Estimates for ideal, clean interfaces

Formula & Method & Remark & Work of separation [J/m²] \\
\hline
La(001) on RhSi(110) (FeSi structure) & estimated r²SCAN+rVV10 & this method has passed no lab check, and failed one on pairs that react & 2.95 \\